Machine-learning estimates, not calculations

{"compound": "In2O3", "space_group": "Ia-3", "system": "interstitial Ga atoms with charge +1, bixbyite", "method": "ML-HSE06", "activation energy for migration [eV]": 0.98}